Estimated by a model fitted to DFT

{"formula": "rutile SnO2", "sg": "P42/mnm", "case": "nearest-neighbor pair of Fe on the Sn site and Ba substituting for Sn", "xc": "ML-predicted HSE06", "binding energy with pair and constituents neutral [eV]": 1.24}
{"formula": "antiferrodistortive SrTiO3", "case": "1NN complex of the Cl interstitial with a vacancy left by a missing Sr atom", "xc": "estimated HSE06", "remark": "shallow levels aren't counted", "ε(-2/-3) above the valence band maximum [eV]": 2.93}
{"formula": "wurtzite AlN", "case": "first-neighbour pair formed by one K atom in an interstitial position and substitutional Mn on the Al site", "xc": "ML-HSE06", "binding energy (positive if they attract) (Mn_Al(0) + K_i(+1) → Mn_Al–K_i(+1)) [eV]": 0.37}
{"formula": "alpha-Al2O3", "sg": "R-3c", "case": "As-on-O substitution directly beside a single Fe atom replacing Al", "xc": "surrogate HSE06", "remark": "shallow levels aren't counted", "thermodynamic -1/-2 level above the valence band [eV]": 5.25}
{"formula": "zinc-blende ZnS", "sg": "F-43m", "case": "B on Zn's site next to interstitial Co", "xc": "estimated HSE06", "association energy for B_Zn(+1) + Co_i(+1) → B_Zn–Co_i(+2) [eV]": -0.06}
{"formula": "HfZrO4", "sg": "Pc", "case": "Be_Zr-La_Hf pair, an ordered alloy", "xc": "ML-predicted HSE06", "pair binding energy (Be_Zr(-2) + La_Hf(-1) → Be_Zr–La_Hf(-3)) [eV]": 0.23}
{"formula": "rutile TiO2", "case": "vacancy-mediated Ca_Ti (V_Ti partner) carrying total charge -6", "xc": "ML-predicted HSE06", "migration barrier [eV]": 1.87}
{"formula": "InP", "sg": "F-43m", "case": "interstitially diffusing H, q = -1, zinc-blende", "xc": "ML-r2SCAN", "migration enthalpy [eV]": 1.12}
{"formula": "InGaZnO4", "sg": "P2/m", "case": "nearest-neighbour pair of P at a site normally held by O and a single P atom replacing Ga, an ordered alloy", "xc": "estimated HSE06", "binding energy (Fermi level at mid-gap) [eV]": 0.61}
{"formula": "wurtzite BeO", "sg": "P63mc", "case": "missing Be atom beside Ta replacing a Be atom", "xc": "estimated HSE06", "charge-conserving binding energy for Ta_Be(+1) + v_Be(-2) → Ta_Be–v_Be(-1) [eV]": 1.78}
{"formula": "wurtzite GaN", "sg": "P63mc", "case": "Mo on Ga's site next to interstitial Ga", "xc": "surrogate HSE06", "complex binding energy, Mo_Ga(+1) + Ga_i(+1) → Mo_Ga–Ga_i(+2) [eV]": 1.16}
{"formula": "4H-SiC", "sg": "P63mc", "case": "vanadium (V, which isn't a vacancy) on Si's site next to interstitial Cu", "xc": "ML-predicted HSE06 hybrid DFT", "remark": "shallow levels aren't counted", "double acceptor level (-/2-) above Ev [eV]": 3.13}
{"formula": "TaN", "sg": "P-6m2", "case": "H migration by the vacancy mechanism, WC-type, on N's site, paired with a vacancy of N", "xc": "ML-estimated r2SCAN", "migration barrier [eV]": 3.01}
{"formula": "polar orthorhombic HfO2", "case": "calcium in place of one hafnium atom next to a scandium atom occupying a hafnium site", "xc": "surrogate HSE06", "remark": "shallow levels aren't counted", "transition level below conduction band (0/-1) [eV]": 5.12}
{"formula": "diamond-cubic Ge", "case": "F_i-Li_i complex", "xc": "ML-estimated HSE06", "binding energy in the neutral charge state [eV]": 1.3}
{"formula": "Si2N2O", "sg": "Cmc21", "case": "O at a site normally held by Si and the N vacancy side by side", "xc": "ML-HSE06", "remark": "shallow levels aren't counted", "energy of the -3/-4 transition above the valence band top [eV]": 6.51}
{"formula": "bixbyite Sc2O3", "case": "F-on-O substitution and N substituting for O side by side", "xc": "estimated HSE06", "binding energy associated with F_O(+1) + N_O(+4) → F_O–N_O(+5) [eV]": -0.92}
{"formula": "litharge-type SnO", "case": "Cl on O's site next to interstitial H", "xc": "estimated HSE06", "binding energy with pair and constituents neutral [eV]": -0.11}
{"formula": "Cu2O", "case": "W in interstitial configuration carrying total charge +4, cuprite", "xc": "surrogate r2SCAN", "migration enthalpy [eV]": 1.38}
{"formula": "bulk 2H-WS2", "case": "Li on W's site next to Ti on W's site", "xc": "ML-HSE06", "remark": "shallow levels aren't counted", "0/-1 level, VBM-referenced [eV]": 0.06}
{"formula": "A-type La2O3", "case": "Si-on-La substitution adjacent to Be at a site normally held by La", "xc": "ML-estimated HSE06", "energy lowering upon pairing, Be_La(+2) + Si_La(+1) → Be_La–Si_La(+3) [eV]": 0.61}
{"formula": "ZrO2", "sg": "P42/nmc", "case": "mobile interstitial Ti carrying total charge +2, tetragonal", "xc": "ML-r2SCAN", "rate-limiting migration barrier [eV]": 2.12}
{"formula": "beta-Ga2O3", "case": "iron in place of one gallium atom paired with phosphorus substituting for oxygen", "xc": "surrogate HSE06", "remark": "shallow levels aren't counted", "+6/+5 thermodynamic level (from VBM) [eV]": 0.71}
{"formula": "Si", "case": "C_i(+2), diamond-cubic", "xc": "estimated r2SCAN", "migration energy [eV]": 0.77}